Calculated results with some random noise added

Calculations on Mg on Ga's site next to Te on As's site in zinc-blende GaAs in F-43m with approximate HSE06 yield a binding energy (positive if they attract) (between neutral defects) of 1.92 eV.

With approximate HSE06, we obtain for a pair made of an aluminum-on-gallium substitution and a hafnium-on-indium substitution in IGZO in P2/m (an ordered alloy) a binding energy (positive if they attract) (between neutral defects) of 0.06 eV.

Calculations on a pair made of a silver-on-zinc substitution and a nitrogen-on-oxygen substitution in zinc(II) oxide with approximate HSE06 yield a transition level above valence band (+3/+2) of 0.25 eV.

With approximate HSE06, we obtain for a pair made of a scandium-on-silicon substitution and a titanium-on-silicon substitution in 4H-silicon carbide in P6₃mc a transition level above valence band (0/-1) of 0.16 eV.

Calculations on vacancy-mediated yttrium diffusion on the indium sublattice in indium(III) phosphide (q = -3) with approximate r2SCAN yield a migration barrier (in all three dimensions) of 1.94 eV.

Calculations on interstitial oxygen diffusion in zinc-blende boron nitride (q = 0) with approximate HSE06 yield a migration barrier (in all three dimensions) of 2.76 eV.

With approximate r2SCAN, we obtain for interstitial platinum diffusion in α-quartz silicon dioxide (q = +2) a migration barrier (along [0 0 1]) of 0.09 eV.

Calculations on interstitial chromium diffusion in rutile titania (q = +3, unpaired electrons: 3) with approximate HSE06 (remark: By the program's test, r2SCAN's top is a crossing of two electronic states, and not a smooth saddle) yield a migration barrier (along [0 0 1]) of 1.25 eV.